Surrogate-model predictions

A silicon–oxygen defect pair (Si_W–O_Se) in 2H-WSe2 was studied in ML-predicted DFT-HSE06 (remark: shallow levels aren't counted), where its acceptor level (0/-1) below E_c equals 1.06 eV.

Be on Ga's site next to a vacancy of P in zinc-blende GaP (F-43m) was studied in surrogate DFT-HSE06 (remark: shallow levels aren't counted), where its acceptor level (0/-1) below E_c equals 0.58 eV.

A pair made of vanadium at an interstitial site and zirconium-site lutetium in zircon (ZrSiO4) was studied in ML-predicted DFT-HSE06 (remark: shallow levels aren't counted), where its double donor level (+2/+1) below E_c equals 3.72 eV.

An iron–chromium defect pair (Fe_i–Cr_i) in zinc-blende Si0.5Ge0.5 (F-43m) (atomically ordered alloy) was studied in surrogate DFT-HSE06 (remark: shallow levels aren't counted), where its double donor level (+2/+1) below E_c equals 0.82 eV.

Within ML-predicted DFT-HSE06, Al on Si's site next to interstitial Be in 4H-SiC (P63mc) (remark: shallow levels aren't counted) is found to have a transition level (+1/-1) below E_c of 0.47 eV.

Within ML-predicted DFT-HSE06, a carbon–hafnium defect pair (C_i–Hf_La) in hexagonal La2O3 (P-3m1) (remark: shallow levels aren't counted) is found to have a transition level (+5/+3) below E_c of 2.57 eV.

Within ML-predicted DFT-HSE06, a beryllium–aluminum defect pair (Be_Sc–Al_Sc) in cubic Sc2O3 (Ia-3) (remark: shallow levels aren't counted) is found to have a donor level (+1/0) below E_c of 4.57 eV.

Within ML-estimated DFT-HSE06, a lithium–tantalum defect pair (Li_i–Ta_La) in rhombohedral AlLaO3 (remark: shallow levels aren't counted) is found to have a double donor level (+2/+1) below E_c of 1 eV.

Within estimated DFT-HSE06, a vacancy–tin defect pair (V_N–Sn_Al) in w-AlN (remark: shallow levels aren't counted) is found to have a triple acceptor level (-2/-3) below E_c of 0.22 eV.

A nitrogen–lutetium defect pair (N_O–Lu_Hf) in HfO2 (hafnium oxide) (Pca21) was studied in estimated DFT-HSE06 (remark: shallow levels aren't counted), where its transition level (+4/+2) below E_c equals 4.89 eV.

Within ML-DFT-HSE06, a silicon–hafnium defect pair (Si_Zn–Hf_Zn) in zincite (ZnO) (remark: shallow levels aren't counted) is found to have a transition level (+4/+3) below E_c of 0.39 eV.

A vacancy–tin defect pair (V_O–Sn_Si) in α-quartz SiO2 (P3221) was studied in surrogate DFT-HSE06 (remark: shallow levels aren't counted), where its acceptor level (0/-1) below E_c equals 1.55 eV.

Within ML-DFT-HSE06, interstitial H next to interstitial Li in ceria (CeO2) (Fm-3m) (remark: shallow levels aren't counted) is found to have a double donor level (+2/+1) below E_c of 0.26 eV.

A vacancy–antimony defect pair (V_O–Sb_Ga) in InGaZnO4 (indium gallium zinc oxide) (P2/m) (atomically ordered alloy) was studied in estimated DFT-HSE06 (remark: shallow levels aren't counted), where its transition level (+4/+2) below E_c equals 1.92 eV.

Within ML-estimated DFT-HSE06, a tantalum–arsenic defect pair (Ta_Hf–As_Hf) in ordered Hf0.5Zr0.5O2 (Pc) (atomically ordered alloy) (remark: shallow levels aren't counted) is found to have a transition level (0/-2) below E_c of 0.91 eV.

A tin–aluminum defect pair (Sn_Y–Al_Y) in bixbyite Y2O3 was studied in surrogate DFT-HSE06 (remark: shallow levels aren't counted), where its double acceptor level (-1/-2) below E_c equals 0.33 eV.

A copper–selenium defect pair (Cu_i–Se_O) in beta-Ga2O3 (C2/m) was studied in surrogate DFT-HSE06 (remark: shallow levels aren't counted), where its double donor level (+2/+1) below E_c equals 2.28 eV.